A fitted model's guesses for possibly hypothetical materials (not first-principles results).

[ML-r²SCAN+rVV10] amorphous Si34Zr34La32 oxide (remark: a learned potential made the glass): Young's modulus = 91 GPa
[ML-r²SCAN+rVV10] amorphous Pb53La39Hf8 oxide (remark: a learned potential made the glass): Young's modulus = 46.4 GPa
[ML-r²SCAN+rVV10] In48Mg32As8P12 glass (remark: a learned potential made the glass): Young's modulus = 49.0 GPa
[ML-r²SCAN+rVV10] amorphous Pb34Sr33Hf33 oxide (remark: a learned potential made the glass): Young's modulus = 57 GPa
[ML-r²SCAN+rVV10] C51H49 glass (at.%, density 2.789 g/cm³) (remark: a learned potential made the glass): Young's modulus = 521 GPa
[ML-r²SCAN+rVV10] amorphous Al35Si33Ge24B8 oxide (remark: a learned potential made the glass): Young's modulus = 70 GPa
[ML-r²SCAN+rVV10] Si0.57B0.32Ti0.11O0.808N0.688 glass (remark: a learned potential made the glass): Young's modulus = 117 GPa
[ML-r²SCAN+rVV10] 70.9Y2O3·17.1HfO2·12TiO2 glass (remark: a learned potential made the glass): Young's modulus = 118 GPa
[ML-r²SCAN+rVV10] 73.4SiO2·16.5Al2O3·10.1P2O5 glass (remark: a learned potential made the glass): Young's modulus = 69 GPa
[ML-r²SCAN+rVV10] Hf0.68Si0.32O1.556N0.296 glass (remark: a learned potential made the glass): Young's modulus = 131 GPa
[ML-r²SCAN+rVV10] Ti54Se46 glass (remark: a learned potential made the glass): Young's modulus = 81 GPa
[ML-r²SCAN+rVV10] (SnO2)0.78(Ga2O3)0.116(In2O3)0.104 glass (remark: a learned potential made the glass): Young's modulus = 126 GPa
[ML-r²SCAN+rVV10] amorphous Hf63Ba22Sr15 oxide (remark: a learned potential made the glass): Young's modulus = 87 GPa
[ML-r²SCAN+rVV10] Ga42Si27H31 glass (density 2.115 g/cm³) (remark: a learned potential made the glass): Young's modulus = 82 GPa
[ML-r²SCAN+rVV10] amorphous Sn56P30Ge7In7 oxide (remark: a learned potential made the glass): Young's modulus = 85 GPa
[ML-r²SCAN+rVV10] Al0.67Si0.33O1.543N0.081 glass (remark: a learned potential made the glass): Young's modulus = 127 GPa
[ML-r²SCAN+rVV10] amorphous Nb45Ge40Mo15 oxide (remark: a learned potential made the glass): Young's modulus = 52.3 GPa
[ML-r²SCAN+rVV10] 87.5ZnO·4.2In2O3·8.3WO3 glass (remark: a learned potential made the glass): Young's modulus = 88 GPa
[ML-r²SCAN+rVV10] (In2O3)0.29(ZnO)0.477(SnO2)0.232 glass (remark: a learned potential made the glass): Young's modulus = 108 GPa
[ML-r²SCAN+rVV10] amorphous C71Si11O13H5 at 2.512 g/cm³ (remark: a learned potential made the glass): Young's modulus = 235 GPa
[ML-r²SCAN+rVV10] 60.4Al2O3·19.8Sc2O3·19.8SiO2 glass (remark: a learned potential made the glass): Young's modulus = 136 GPa
[ML-r²SCAN+rVV10] W12Si81H7 glass (density 2.239 g/cm³) (remark: a learned potential made the glass): Young's modulus = 116 GPa
[ML-r2SCAN meta-GGA] La68Ti8B24 glass (remark: a learned potential made the glass; the modulus is about 15% above a fully relaxed glass's): Young's modulus = 32.2 GPa
[ML-r²SCAN+rVV10] 50Al2O3·40Y2O3·10Nb2O5 glass (remark: a learned potential made the glass): Young's modulus = 123 GPa
[ML-r²SCAN+rVV10] 86.4SnO2·13.6Al2O3 glass (remark: a learned potential made the glass): Young's modulus = 139 GPa
[ML-r²SCAN+rVV10] Al0.67Y0.33O0.879N0.414 glass (remark: a learned potential made the glass): Young's modulus = 142 GPa
[ML-r²SCAN+rVV10] amorphous Ti46Ge35Bi19 oxide (remark: a learned potential made the glass): Young's modulus = 77 GPa
[ML-r2SCAN meta-GGA] Fe74W7B19 glass (remark: a learned potential made the glass; the modulus is about 15% above a fully relaxed glass's): Young's modulus = 177 GPa
[ML-r²SCAN+rVV10] Al14B10C61H15 glass (density 1.779 g/cm³) (remark: a learned potential made the glass): Young's modulus = 125 GPa
[ML-r²SCAN+rVV10] amorphous Hf85Nb15 oxide (remark: a learned potential made the glass): Young's modulus = 141 GPa
[ML-r²SCAN+rVV10] 62Ta2O5·23.1La2O3·14.8CaO glass (remark: a learned potential made the glass): Young's modulus = 85 GPa
[ML-r²SCAN+rVV10] 78SiO2·18.3Ga2O3·3.7Nb2O5 glass (remark: a learned potential made the glass): Young's modulus = 62 GPa